Surrogate-model predictions for materials that may not exist (not simulated directly):

When the (021) surface of Pb6Te5 (C2/m) is calculated with ML-r2SCAN+rVV10, the specific surface energy is 0.34 J m⁻².